Estimated by a model fitted to DFT

Q: What does ML-estimated r²SCAN+rVV10 give for I4/mmm Bi2O2Se(103) on P4mm BaTiO3(110)?
A: The work of separation is 1.1 J/m².

Task: estimate the ML-estimated r²SCAN+rVV10 result for Zr$_{3}$GeO$_{8}$ (001) on top of CaWO$_{4}$ (001).
Answer: work of separation 2.3 J/m²

Q: What does ML-estimated r²SCAN+rVV10 give for Pd (100) on top of Ta$_{3}$B$_{2}$ (111)?
A: The work of separation is 5.1 J/m².

Q: What does ML-estimated r²SCAN+rVV10 give for PtSn$_{2}$ (111) on top of Co$_{2}$FeGa (111)?
A: The work of separation is 2.8 J/m².